Note: every value here is a machine-learned estimate of the named method's result; none was calculated or measured. Some random noise has been added.

Method: surrogate HSE06 hybrid DFT; property: stepwise interstitial binding energy; structure: the defect in diamond cubic elemental silicon (Fd-3m) made by adding an interstitial Au atom to the vacancy-dopant cluster Te2V (remark: all defects neutral); value: 3.77 eV.
System: a substitutional Br impurity at the Ge site complexed with an interstitial B atom in zinc-blende Si0.5Ge0.5 (F-43m, #216, chemically ordered alloy); functional: surrogate HSE06 hybrid DFT; pair binding energy for neutral pair from neutral constituents (energy cost of separating the pair): 3.52 eV.
Property: binding energy (energy released on pairing) for neutral defects; system: a Nb interstitial paired with Y substituting for Ge in zinc-blende Si0.5Ge0.5 (F-43m, ordered alloy); surrogate HSE06 hybrid DFT value: 2.0 eV.
The surrogate HSE06 hybrid DFT value of the trapping energy (energy released when the neutral cluster binds one more neutral interstitial) for one Sc atom in an interstitial position bound to a cluster of one Sb substituted next to a vacancy in diamond cubic Si (Fd3̄m) is about 3.06 eV.
In the case of an extra Ag atom between lattice sites attached to the As2V complex in diamond cubic silicon (Fd$\bar{3}$m), the trapping energy (energy released when the neutral cluster binds one more neutral interstitial) from surrogate HSE06 hybrid DFT is 3.9 eV.
In the case of Cu on Si's site next to W on Si's site in diamond cubic Si (Fd-3m), the binding energy (positive if they attract) (between neutral defects) from surrogate HSE06 hybrid DFT is 1.00 eV.
Modelling substitutional B paired with an interstitial Fe atom (B_Ge–Fe_i) in germanium with surrogate HSE06 hybrid DFT, one finds that the binding energy of the complex for neutral pair from neutral constituents (positive if bound) is 1.7 eV.
Question: For the Ti_i–W_i center in α-Ge, what is the association energy for neutral pair from neutral constituents (energy cost of separating the pair) in surrogate HSE06 hybrid DFT? Answer: about 1.5 eV.
For a defect pair of a Ni-for-Si substitution and the Hf interstitial (Ni_Si–Hf_i) in zinc-blende SiGe (F-43m, ordered alloy), the surrogate HSE06 hybrid DFT pair binding energy (energy released on pairing) for neutral defects is 2.28 eV.
Result for a hydrogen interstitial defect complexed with a tungsten interstitial defect (H_i–W_i) in α-germanium, surrogate HSE06 hybrid DFT level, Eb for neutral pair from neutral constituents (positive means attraction): about 1.6 eV.
The short answer is that the surrogate HSE06 hybrid DFT complex binding energy (energy released on pairing) for neutral defects for Re_Si-Zr_Si in zinc-blende Si0.5Ge0.5 (an ordered alloy) is 0.5 eV.
Applied to diamond cubic Si (Fd-3m) containing a single Zr interstitial attached to a vacancy whose nearest neighbours include two N (remark: all defects neutral), surrogate HSE06 hybrid DFT gives the incremental interstitial binding energy as about 3.28 eV.
When Mg on Si's site next to S on Ge's site in zinc-blende SiGe (F-43m, an ordered alloy) is treated with surrogate HSE06 hybrid DFT, the E<sub>bind</sub> for neutral defects (energy cost of separating the pair) is 2.7 eV.
Density functional theory with surrogate HSE06 hybrid DFT puts the binding energy (positive if they attract) (between neutral defects) for a H_{Si}-Mg_{Si} pair in zinc-blende Si0.5Ge0.5 (chemically ordered alloy) at 1.2 eV.
Estimated incremental interstitial binding energy for the Na interstitial bound to a single ZnV defect in diamond-cubic Ge (remark: all defects neutral) (surrogate HSE06 hybrid DFT): about 2.00 eV.
